Estimated by a model fitted to DFT

Crystal; Symmetry; Case; Functional; Result
cubic zinc(II) sulfide; -; N_S–Na_Zn center; ML-predicted HSE; binding energy (positive if they attract) (N_S(+1) + Na_Zn(-1) → N_S–Na_Zn(0)) 1.26 eV
bixbyite indium sesquioxide; -; Si_In–N_i center; estimated HSE; binding energy (positive if they attract) (Si_In(+1) + N_i(+1) → Si_In–N_i(+2)) 0.85 eV
ordered Hf0.5Zr0.5O2; #7; Sc_Zr–Zn_Zr center, alloy in an ordered configuration; ML-HSE; binding energy (positive if they attract) (Sc_Zr(0) + Zn_Zr(0) → Sc_Zr–Zn_Zr(0)) 0.79 eV
C; Fd-3m; Ga on C's site next to In on C's site; ML-estimated HSE; binding energy (positive if they attract) (Ga_C(-1) + In_C(-1) → Ga_C–In_C(-2)) -2.81 eV
cassiterite (stannic oxide); -; Al_Sn–C_O center; ML-estimated HSE; binding energy (positive if they attract) (Al_Sn(-1) + C_O(+4) → Al_Sn–C_O(+3)) 2.7 eV
4H-SiC; P63mc; P on Si's site next to interstitial Be; estimated HSE; binding energy (positive if they attract) (Fermi level at the conduction band's bottom) 0.29 eV
monoclinic hafnium dioxide; -; B_Hf–Cu_i center; ML-predicted HSE; binding energy (positive if they attract) (B_Hf(-1) + Cu_i(+2) → B_Hf–Cu_i(+1)) 2.1 eV
diamond-cubic germanium; #227; Cr_i–O_i center; surrogate HSE; binding energy (positive if they attract) (Fermi level at the valence band's top) 0.59 eV
anatase titania; #141; As_Ti–F_i center; estimated HSE; binding energy (positive if they attract) (As_Ti(+1) + F_i(0) → As_Ti–F_i(+1)) 0.08 eV
diamond cubic silicon; -; Pd_Si–Fe_i center; surrogate HSE; binding energy (positive if they attract) (Pd_Si(0) + Fe_i(0) → Pd_Si–Fe_i(0)) 0.98 eV
quartz (silicon dioxide); #154; Cu_Si–O_Si center; estimated HSE; binding energy (positive if they attract) (Cu_Si(-1) + O_Si(0) → Cu_Si–O_Si(-1)) 2 eV
beta-silicon nitride; -; C_N–Sr_Si center; ML-predicted HSE; binding energy (positive if they attract) (between neutral defects) 1.59 eV
hexagonal La2O3; P-3m1; Ta on La's site next to interstitial Mn; ML-predicted HSE; binding energy (positive if they attract) (Ta_La(+2) + Mn_i(+3) → Ta_La–Mn_i(+5)) 0.05 eV
α-aluminium oxide; -; C_O–V_Al center; ML-estimated HSE; binding energy (positive if they attract) (Fermi level at the conduction band's bottom) -1.54 eV
wurtzite ZnO; -; B on Zn's site next to Li on Zn's site; ML-predicted HSE; binding energy (positive if they attract) (B_Zn(+1) + Li_Zn(-1) → B_Zn–Li_Zn(0)) 0.63 eV
IGZO (InGaZnO4); #10; Br_O–W_In center, alloy in an ordered configuration; ML-estimated HSE; binding energy (positive if they attract) (Fermi level at the conduction band's bottom) -0.26 eV
C-type scandium(III) oxide; -; I substituting for O adjacent to interstitial vanadium; estimated HSE; binding energy (positive if they attract) (I_O(0) + vanadium_i(0) → I_O–vanadium_i(0)) 0.84 eV
rhombohedral LaAlO3; R-3c; C on La's site next to P on Al's site; ML-HSE; binding energy (positive if they attract) (Fermi level at the valence band's top) -0.05 eV
baddeleyite (zirconium oxide); -; Hf_Zr–Na_Zr center; ML-estimated HSE; binding energy (positive if they attract) (Hf_Zr(0) + Na_Zr(-1) → Hf_Zr–Na_Zr(-1)) 0.01 eV
α-gallium(III) nitride; -; Cl_N–Ge_Ga center; ML-estimated HSE; binding energy (positive if they attract) (Cl_N(0) + Ge_Ga(+1) → Cl_N–Ge_Ga(+1)) 0.55 eV
hafnon (hafnium orthosilicate); -; W_Si–N_i center; ML-predicted HSE; binding energy (positive if they attract) (Fermi level at the valence band's top) -2.18 eV
tungstenite (tungsten disulphide); #194; Zn_W–V_S center; ML-HSE; binding energy (positive if they attract) (Fermi level at the valence band's top) 1.31 eV
wurtzite aluminum nitride; -; Sc_Al–Sn_Al center; estimated HSE; binding energy (positive if they attract) (Fermi level at mid-gap) -0.02 eV
tetragonal stannous oxide; -; Ag_Sn–V_O center; estimated HSE; binding energy (positive if they attract) (between neutral defects) 0.68 eV